Wherever a method is named below, the value is a machine-learned estimate of what it would give, not a calculation or measurement. Some random noise has been added.

In the case of a substitutional N atom at the Cr3Si/Si (110) interface (remark: an idealized interface), the interfacial segregation energy (energy at the preferred interface site, taking the semiconductor interior as zero) from ML-r²SCAN is about -3.18 eV.
Within ML-HSE, the pairing energy for neutral defects (positive = bound) for a Si atom occupying an O lattice site complexed with a Si atom occupying an O lattice site in α-tin monoxide (P4/nmm, no. 129) comes to 0.8 eV.
With the ML-r²SCAN functional, the segregation energy (dopant energy at the best interface site minus that inside the semiconductor) for the Ta2Si/Si (001) heterointerface hosting the Ga-on-Si substitution (remark: an idealized interface) works out to about -0.82 eV.
ML-HSE predicts the trapping energy (energy released when the neutral cluster binds one more neutral interstitial) for germanium (Ge) containing Mn at an interstitial site attached to a vacancy whose nearest neighbours include four Se to be about 1.2 eV.
With exchange and correlation described by ML-r²SCAN, the dopant segregation energy for interstitial Mn at the junction of Ti2Ga3 and Si (001) (remark: an idealized interface) is about -2.3 eV.
The predicted relaxed separation work for Mg (0001)/CaF2 (111) (fluorite structure) with 10.5 atoms/nm² of C between film and substrate (remark: not checked against measurements), using ML-r²SCAN, is 0.8 J/m^2.
Turning to an overlayer of Bi (0001) on Ta2C (01-12) (anti-CdI2 structure) with 2.2e14 atoms/cm² of C at the buried interface (remark: not checked against measurements), the ML-r²SCAN relaxed interfacial work of separation amounts to 1.2 J/m^2.
The ML-HSE number for the Eb (energy cost of separating the pair) for neutral defects of a Zr_i-F_Te pair in cubic cadmium telluride is 1.7 eV.
Modelling Br on O's site next to Na on Al's site in α-Al2O3 (R-3c) with ML-HSE, one finds that the binding energy (positive if they attract) (between neutral defects) is 7.1 eV.
This section concerns substitutional Al on the Si site at the interface that Si (110) forms with Au (remark: an idealized interface), whose solute segregation energy (energy with the dopant at its preferred interface site less that with it in the semiconductor) in ML-r²SCAN is -1.0 eV.
At the ML-r²SCAN level, the relaxed separation work (lower of the values for leaving the impurity on the film or on the substrate) for a layer of Cu (001) on a substrate of HfO2 (-111) (baddeleyite structure) with a sheet density of 1.0e15 B atoms per cm² sandwiched between them (remark: not checked against measurements) is 0.84 J/m^2.
Here the impurity-modified work of separation for the Ag (111)/SiO2 (101) (α-cristobalite structure) stack with 3.7e14 atoms/cm² of C between the layers (remark: this method failed a lab check: a work of adhesion's change between two substrates) is given by ML-r2SCAN+rVV10 as about 0.5 J/m^2.
ML-HSE | a nearest-neighbor Pd_i–P_Si pair in zinc-blende SiGe (ordered alloy phase) | pairing energy for neutral pair from neutral constituents (positive if bound) | 0.52 eV
Checked the ML-HSE binding energy (positive if they attract) (between neutral defects) for the complex formed by a Sr substitutional on La and an Al substitutional on La (SrLa–AlLa) in hexagonal La2O3 and got 0.75 eV.
What does ML-HSE give for the full dissociation energy (cost of separating the cluster into a vacancy and individual dopants, all neutral) of the dopant-decorated vacancy Mg3GaV in Ge? about 4.1 eV.
The short answer is that the ML-r²SCAN best-site segregation energy for the Zn/Si (001) heterointerface hosting one Nb atom in an interstitial position (remark: an idealized interface) is -1.0 eV.
Next is the Cr (110)-on-B-terminated ScB2 (11-21) (aluminium diboride structure) interface carrying a sheet density of 9.5e14 Cr atoms per cm² (remark: not checked against measurements), where ML-r²SCAN puts the relaxed separation energy per unit area at 4.5 J/m^2.
